Estimates, from a fitted model

The ML-estimated Debye temperature Θ_D of ordered Bi2Te1.4Se1.6 is 181 K.